Surrogate-model predictions for possibly hypothetical materials

Crystal	Symmetry	Functional	Refractive index at 589 nm
RbLiV2H4Se2O6	P-1	ML-r2SCAN shifted to the HSE06 gap	2.03
Al(SCN)3	P-31m	ML-r2SCAN+rVV10 shifted to the HSE06 gap	2.08
monoclinic Rb₂CeAcS₄	P2/m	ML-r2SCAN+rVV10 shifted to the HSE06 gap	2.00
triclinic C₁₂H₁₇Cl₃Br₂Pd	P1̄	ML-r2SCAN+rVV10 shifted to the HSE06 gap	1.85
hexagonal Ga₈H₇CuIN₃	P6₃/m	ML-r2SCAN+rVV10 shifted to the HSE06 gap	2.63
tetragonal Nd₂O₂S	I4/mmm	ML-r2SCAN shifted to the HSE06 gap	2.29
monoclinic FrNiVP₆O₁₈	P2	ML-r2SCAN+U shifted to the HSE06 gap	1.61
GaH10AuC6N2Cl2	P21/m	ML-r2SCAN+rVV10 shifted to the HSE06 gap	1.80